{"formula": "cubic Ni₇NbSc₂B₂", "sg": "#225", "xc": "ML-DFT (LDA)", "shear modulus [GPa]": 81}
{"formula": "amorphous 75.8HfO₂-16.1La₂O₃-8.1Ga₂O₃ (mol%)", "xc": "ML-r2SCAN with HSE06's shift", "remark": "a learned potential made the glass; this method failed a lab check", "estimated Tauc gap [eV]": 5.41}
{"formula": "cubic Ag₄WO₄Se", "sg": "#198", "xc": "ML-DD-r2SCANH with spin-orbit coupling", "estimated band gap [eV]": 2.19}
{"formula": "ZnSe(001)/Ni₃Ge interface", "xc": "ML-DFT-r2SCAN", "interface energy [J/m²]": 1.33}
{"formula": "tetragonal CuFeCaGe₂", "sg": "#119", "xc": "ML-DFT-r2SCAN", "shear modulus [GPa]": 47.2}
{"formula": "orthorhombic AlAu₄Zr", "sg": "#65", "xc": "ML-DFT-r2SCAN", "estimated band gap [eV]": 0.00}
{"formula": "Cs3Ca2NpS6", "sg": "C2/m", "xc": "ML-r2SCAN+rVV10", "electron effective mass [m_e]": 5.3}
{"formula": "trigonal Tl₂Ti₂C", "sg": "#164", "xc": "ML-DFT-r2SCAN", "resistivity at 300 K [μΩ cm]": 16.3}
{"formula": "PdTiO4", "sg": "I-4m2", "case": "(001) surface", "xc": "ML-DFT-r2SCAN", "ionization potential [eV]": 6.76}
{"formula": "monoclinic Sc₂LaK₃Te₆", "sg": "#12", "xc": "ML-r2SCAN+rVV10", "estimated band gap [eV]": 1.40}
{"formula": "tetragonal Ti₄Sr₄CN₇", "sg": "#111", "xc": "ML-DFT-r2SCAN", "shear modulus [GPa]": 52}
{"formula": "a-SiO₂/a-HfO₂ heterostructure with a ternary oxide interlayer of 75 cation% Rb and 25 cation% Ta", "xc": "ML-DFT-r2SCAN", "remark": "a learned potential made the glass; this method failed a lab check; the HfO2 is largely crystalline", "threshold shift [V]": -1.589}